Calculated results with some random noise added

Compound & Space group & Case & Functional & Result \\
\hline
α-Al2O3 & R-3c & Ge on Al's site next to Ti on Al's site & approximate HSE06 hybrid DFT & E$_{bind}$ for (Ge$_{Al}$-Ti$_{Al}$)$^{-}$ formed from Ge$_{Al}^{-}$ + Ti$_{Al}^{0}$ (positive means attraction) -0.06 eV \\
SnO & P4/nmm & Be migration by the interstitial mechanism, tetragonal, charge +2 & approximate HSE06 hybrid DFT & E$_m$ in the (0 0 1) plane 0.69 eV \\